Predictions of a model fitted to DFT for possibly hypothetical materials (not simulated directly)

ML-r2SCAN run on Pd8SiP2 in C2/m, No. 12 finished: G-modulus = 39 GPa